crystal, space group, functional, mean sound velocity v_m [km s⁻¹]
Ba-Y-In compound Ba3YIn4, P4/mmm, ML-r²SCAN, 1.94
YbZn2AsN, Cmcm, ML-r²SCAN, 2.73
lanthanum scandium selenide (La3ScSe2), I4mm, ML-r2SCAN+rVV10, 2.58
Ir-Ga-Al compound Ir4GaAl5, P-43m, ML-r²SCAN, 3.03
Hf14Mn7Sb3Pt2, Ama2, ML-r²SCAN, 2.61
rubidium calcium thallium bromide (Rb8CaTl2Br12), Cm, ML-r2SCAN+rVV10, 1.52
KNbTeO6, P-31c, ML-r²SCAN, 2.87
Mg2Cr3Sn2Hg3Te10, Cm, ML-r2SCAN+rVV10, 1.61
W-Sc-Fe compound WScFe, Imm2, ML-r²SCAN, 2.76
Bi2CuZrS5, Cmc21, ML-r2SCAN+rVV10, 2.13
Al-Sn compound Al6Sn5, P63/mmc, ML-r²SCAN, 2.31
LiMnGe2O6, I-4, ML-r2SCAN+U, 3.67
Sc-Nb-Pd compound Sc4NbPd5, P4/mmm, ML-r²SCAN, 2.60
La-Ni-Rh compound La3NiRh2, P4/mmm, ML-r²SCAN, 1.54
C3H14FCr2InN2O7, P-1, ML-r2SCAN+rVV10, 2.46
Si24H20Ta4O4, P-1, ML-r2SCAN+rVV10, 2.61
Ni-Cu-Ga compound Ni5CuGa2, Pbam, ML-r²SCAN, 3.40
titanium vanadium indium selenide (Ti3VIn3Se9), R-3m, ML-r2SCAN+rVV10, 2.28
Ga2Cu(SO4)2(TeO3)2, I-4m2, ML-r²SCAN, 3.13
ZnC4OAsH7Cl, C2/m, ML-r2SCAN+rVV10, 2.02
LiScPd2, Fm-3m, ML-r²SCAN, 2.09
V5Mg6As, Immm, ML-r²SCAN, 3.62
Si2CO, R3m, ML-r²SCAN, 5.71
scandium titanium sulfide (ScTi2S4), Imm2, ML-r²SCAN, 4.35